Surrogate-model predictions

GaN, (Sc(Ga) + Hf(Ga)) complex by surrogate HSE06 → binding energy (positive = bound) for neutral defects 0.1 eV
IGZO (InGaZnO₄) (space group P2/m), boron substituting for zinc next to boron substituting for zinc, ordered alloy phase by ML-estimated HSE06 → binding energy (positive = bound) for neutral defects 0.1 eV
HfZrO4 (space group Pc), Hf on Zr's site next to Ta on Hf's site, an ordered alloy by ML-HSE06 → binding energy (positive = bound) for Fermi level at the conduction band minimum -0.02 eV
MgO (space group Fm-3m), Cl on O's site next to interstitial Na by ML-predicted HSE06 → binding energy (positive = bound) for (Cl(O)-Na(i))²⁺ formed from Cl(O)⁺ + Na(i)⁺ -0.32 eV
diamond-cubic Ge (space group Fd-3m), interstitial Li next to interstitial Li by surrogate HSE06 → binding energy (positive = bound) for (Li(i)-Li(i))²⁺ formed from Li(i)⁺ + Li(i)⁺ -0.24 eV
α-Al2O3 (space group R-3c), Sc on Al's site next to interstitial H by surrogate HSE06 → binding energy (positive = bound) for (Sc(Al)-H(i))⁺ formed from Sc(Al)⁰ + H(i)⁺ 0.25 eV
alpha-SnO (space group P4/nmm, #129), (C(O) + Al(Sn)) complex by surrogate HSE06 → binding energy (positive = bound) for (Al(Sn)-C(O))³⁺ formed from Al(Sn)⁻ + C(O)⁴⁺ 2.07 eV
monoclinic HfO2 (space group P21/c), In on Hf's site next to a vacancy of Hf by ML-estimated HSE06 → binding energy (positive = bound) for (In(Hf)-V(Hf))⁰ formed from In(Hf)⁻ + V(Hf)⁺ 0.62 eV
monoclinic ZrO2 (space group P2_1/c, #14), (H(i) + Si(Zr)) complex by ML-HSE06 → binding energy (positive = bound) for (Si(Zr)-H(i))⁻ formed from Si(Zr)⁰ + H(i)⁻ 1.48 eV
beta-Si3N4 (space group P6_3/m, #176), interstitial vanadium atom neighboring a N monovacancy by estimated HSE06 → binding energy (positive = bound) for (V(N)-vanadium(i))²⁻ formed from V(N)⁻ + vanadium(i)⁻ 3.5 eV
InP, (V(P) + As(In)) complex by ML-estimated HSE06 → binding energy (positive = bound) for (As(In)-V(P))²⁺ formed from As(In)⁺ + V(P)⁺ 0.69 eV
4H-SiC, (N(i) + Pt(Si)) complex by ML-predicted HSE06 → binding energy (positive = bound) for Fermi level at the conduction band minimum 0.3 eV